Surrogate-model predictions

ML-HSE06 predicts that the Cl_Se-Ga_Se pair in zinc-blende ZnSe has a binding energy at E_F = mid-gap of 0.64 eV. surrogate HSE06 predicts that the Fe_Ge–V_Ge complex with charge -3 in GeO2 (rutile) has a migration enthalpy of 3 eV. ML-predicted HSE06 predicts that the Be_Ge-S_Ge complex in diamond-cubic Ge (Fd-3m) has a binding energy of the complex formed via Be_Ge(-2) + S_Ge(+2) → Be_Ge–S_Ge(0) of 1.41 eV. ML-r2SCAN gives S_int in the 0 charge state in ZrO2 (P42/nmc) (tetragonal) a long-range migration barrier of 0.92 eV. ML-HSE06 gives a nearest-neighbor pair of Y replacing a Mo atom and P replacing a S atom in 2H-MoS2 a binding energy (positive if they attract) (Fermi level at mid-gap) of -0.54 eV. ML-estimated HSE06 gives Nb interstitial in the +5 charge state in LaAlO3 (R-3c) (rhombohedral) a migration barrier of 2.96 eV. estimated HSE06 gives a complex of the S-on-O substitution and the La-on-Hf substitution at nearest-neighbour separation in hafnon, HfSiO4 a charge-neutral pair binding energy of 1.65 eV. ML-estimated HSE06 predicts that the F_S-Nb_W pair in bulk 2H-WS2 (remark: shallow levels aren't counted) has a location of ε(0/-1) above the valence band edge of 1.24 eV. estimated HSE06 gives Be on Al's site next to interstitial Co in wurtzite AlN (P63mc) (remark: shallow levels aren't counted) a transition level below conduction band (+1/0) of 3.18 eV. ML-r2SCAN predicts that vacancy-mediated Ge_Zn (V_Zn partner) with charge 0 in zinc-blende ZnS has a migration barrier of 1.81 eV. ML-r2SCAN gives the interstitial I atom carrying total charge -1 in BN (F-43m) (zinc-blende) a migration barrier of 2.5 eV. ML-predicted HSE06 gives the Y_Ga-Ni_i pair in wurtzite GaN (P63mc) a binding energy, neutral complex from neutral partners of 0.21 eV. estimated HSE06 gives the first-neighbour pair formed by Ta substituting for In and one Al atom in place of a host In atom in cubic In2O3 a pair binding energy at total charge +2 of 0.11 eV. ML-predicted HSE06 predicts that Fe on the Sn site paired with Mo on the Sn site in α-SnO (remark: shallow levels aren't counted) has a ε(+2/+1) above the valence band maximum of 0.32 eV. estimated r2SCAN predicts that vacancy-assisted Li on Al sites (with V_Al), q = -5 in zinc-blende AlAs has a migration energy of 1.65 eV. estimated HSE06 gives the Mg_C-Ti_Si pair in 3C-SiC (F-43m) a binding energy (positive if they attract) (Mg_C(-2) + Ti_Si(0) → Mg_C–Ti_Si(-2)) of 0.52 eV.